Estimates from a network trained on simulations for known or invented materials (not calculations).

We ran ML-r²SCAN+U on MgWO<sub>4</sub> (magnesium tungsten oxide) (Cmmm, No. 65) (T = 300 K) and found that its median free path (heat carriers) is 25.5 nm.

We ran ML-r2SCAN on TlBiMo<sub>2</sub>O<sub>8</sub> (P4/nnc, No. 126) (T = 300 K) and found that its median free path (heat carriers) is 1.44 nm.